Estimated by a model fitted to DFT

Crystal; Case; Method; Result
wurtzite ZnO; (Vac_O + Ca_Zn) complex; estimated HSE06 hybrid DFT; binding energy (positive if they attract) (between neutral defects) -0.1 eV
cubic AlAs; (Ti_Al + Be_Al) complex; ML-HSE06 hybrid DFT; binding energy (positive if they attract) (Be_Al(-1) + Ti_Al(+1) → Be_Al–Ti_Al(0)) 0.37 eV